AlNbO4 (P2/c, No. 13) was studied in ML-r2SCAN meta-GGA, where its static dielectric constant κ equals 22.0.